Rough figures, taken from calculations and perturbed at random

Q: What does approximate HSE06 give for the first-neighbour pair formed by one N atom in place of a host C atom and the B-on-C substitution in 3C-SiC?
A: The neutral binding energy is 2.13 eV.

Task: estimate the approximate HSE06 result for a complex of Ga substituting for Si and a Pt atom occupying a Si site in Si-I.
Answer: binding energy (positive if they attract) (Ga_Si(-1) + Pt_Si(+1) → Ga_Si–Pt_Si(0)) 0.43 eV

Task: estimate the approximate HSE06 result for C on O's site next to Hf on Si's site in α-quartz SiO2 (space group P3221) (remark: C_O–Hf_Si(-2) has rearranged away from the named sites).
Answer: energy gain upon C_O(-2) + Hf_Si(0) → C_O–Hf_Si(-2) 1.14 eV

Q: What does approximate HSE06 give for Al substituting for Zr directly beside Si substituting for Zr in monoclinic ZrO2 (space group P21/c)?
A: The charge-neutral pair binding energy is 1.67 eV.

Q: What does approximate HSE06 give for the Zn_Ga-Li_i complex in cubic GaAs?
A: The neutral complex dissociation energy is 1.47 eV.

Q: What does approximate HSE06 give for the 1NN complex of substitutional N on the O site with Mg substituting for In in c-In2O3?
A: The reaction energy gain for Mg_In(-1) + N_O(0) → Mg_In–N_O(-1) is -0.18 eV.

Q: What does approximate HSE06 give for the Cu interstitial in the first coordination shell of a single Sr atom replacing Hf in monoclinic HfO2 (remark: the host may rearrange around Sr_Hf(0))?
A: The binding energy (positive if they attract) (Sr_Hf(0) + Cu_i(+2) → Sr_Hf–Cu_i(+2)) is 0.32 eV.

Task: estimate the approximate HSE06 result for a vacancy on the N sublattice directly beside C substituting for N in orthorhombic Si2N2O (remark: C_N–v_N(+1) can rearrange into a lower defect; C_N–v_N can rearrange into a lower defect; v_N can rearrange into a lower defect).
Answer: energy released by the reaction C_N(0) + v_N(+1) → C_N–v_N(+1) 0.05 eV

Q: What does approximate HSE06 give for Cl occupying one O site and Zn on the Ga sublattice on neighbouring sites in monoclinic Ga2O3?
A: The stabilization energy of the pair in Cl_O(+1) + Zn_Ga(+1) → Cl_O–Zn_Ga(+2) is 0.3 eV.

Q: What does approximate HSE06 give for a Li_Al substitution next to Y on the Al site in wurtzite AlN?
A: The binding energy of the complex formed via Li_Al(-1) + Y_Al(0) → Li_Al–Y_Al(-1) is 0.08 eV.

Q: What does approximate HSE06 give for lithium replacing a zinc atom next to zinc in place of one gallium atom in crystalline InGaZnO4, with Ga and Zn ordered in rows?
A: The binding energy (positive if they attract) (between neutral defects) is 0.3 eV.

Task: estimate the approximate HSE06 result for Si at a B site beside C at a B site in h-BN (space group P63/mmc).
Answer: charge-conserving binding energy for C_B(0) + Si_B(0) → C_B–Si_B(0) 0.73 eV

Q: What does approximate HSE06 give for Y on the Hf site beside Ta in place of one Hf atom in HfZrO4 (space group Pc) (an ordered alloy) (remark: the host may rearrange around Y_Hf(+1))?
A: The pair binding energy for a Fermi level at the host's own trapped hole's level is 0.18 eV.

Task: estimate the approximate HSE06 result for the V_Y-H_i pair in bixbyite Y2O3.
Answer: Fermi-level-dependent binding energy at the conduction band's bottom -0.69 eV

Q: What does approximate HSE06 give for the Be_C-Be_C pair in C (space group Fd-3m)?
A: The binding energy (positive if they attract) (Be_C(-1) + Be_C(-1) → Be_C–Be_C(-2)) is 1.94 eV.

Q: What does approximate HSE06 give for a vacancy of O next to a vacancy of Zr in zircon (ZrSiO4) (remark: the host may rearrange around v_O–v_Zr(+2); v_O–v_Zr(+2) may not be converged; the host may rearrange around v_Zr(0))?
A: The binding energy (positive if they attract) (v_O(+2) + v_Zr(0) → v_O–v_Zr(+2)) is 1.5 eV.

Task: estimate the approximate HSE06 result for a complex of a Mg_Ga substitution and Mn in place of one Ga atom in wurtzite GaN.
Answer: pair binding energy for a Fermi level at mid-gap 0.09 eV

Task: estimate the approximate HSE06 result for P replacing a Se atom beside N substituting for Se in 2H-WSe2 (space group P63/mmc).
Answer: binding energy of the -1 complex -0.17 eV

Task: estimate the approximate HSE06 result for Ge on Si's site next to Mg on Si's site in β-Si3N4 (space group P63/m).
Answer: defect-pair binding energy for Ge_Si(0) + Mg_Si(-1) → Ge_Si–Mg_Si(-1) 0.34 eV

Task: estimate the approximate HSE06 result for the nearest-neighbour pair of the H_i defect and the V_W defect in tungstenite (WS2) (space group P63/mmc).
Answer: binding energy (positive if they attract) (v_W(-1) + H_i(+1) → v_W–H_i(0)) 1.9 eV

Task: estimate the approximate HSE06 result for Ga on Al's site next to Zr on Al's site in α-Al2O3.
Answer: charge-conserving binding energy for Ga_Al(0) + Zr_Al(+1) → Ga_Al–Zr_Al(+1) 0.33 eV

Task: estimate the approximate HSE06 result for a V_O vacancy next to a H_i interstitial in hexagonal La2O3 (remark: the atom fills the vacancy).
Answer: binding energy for all-neutral constituents 2.58 eV